compound & space group & functional & result \\
\hline
PbB$_2$S$_5$ & Pmmn & ML-r²SCAN + SOC & spin splitting Δ$_{CB}$ 0.0 meV \\
Ba$_2$NaPuAg$_2$O$_6$ & P$\bar{1}$ & ML-r²SCAN+U & predicted band gap in the presence of spin-orbit coupling 1.39 eV \\
WPt$_9$Si$_2$ & P4/mmm & ML-DFT-r2SCAN & imaginary part of the dielectric constant due to interband transitions at 1.25 eV 30.1 \\
Y$_{20}$Al$_6$In$_9$Cu$_3$Ni$_2$ & I$\bar{4}$c2 & ML-DFT-r2SCAN & predicted band gap in the presence of spin-orbit coupling 0.00 eV \\